* P4/mmm TiAl(001) on Pnma SrTa2O6(100): ML-r2SCAN+rVV10 (remark: this method failed a lab check) work of separation 2.1 J m-2
* Pr4Hf15Zn7Ga3Si3 (P3m1, no. 156): ML-r2SCAN E_form -0.4 eV per atom